# Machine-learning estimates for known or invented materials (not first-principles results)

According to ML-r2SCAN+rVV10, TiTeS (P-3m1, No. 164) has a minimum unscreened ħω_p over polarizations of 0.60 eV. According to ML-r2SCAN meta-GGA, intermetallic Zr3Zn2In4 (C2/m, No. 12) has a minimum unscreened ħω_p over polarizations of 2.25 eV.